Estimates, from a fitted model

ML-estimated high-frequency dielectric constant
Co4CeN12: 9.4
Co2C2ON2: 5.0
GdB3Te6: 9.8
NdAs3O9: 3.24
BiGa2Te4AsSe2: 13.7
AlS: 5.9
PtRb2Cl4: 2.63
OsCl5: 4.79
O5RbSiTa: 3.30
Pb3TlCs3IBr9: 4.25
tetragonal ZrMg2O4 (I4/mmm): 3.57
Hf3GeO8: 4.36
Ti3Sr2O8: 4.85
KP3: 5.8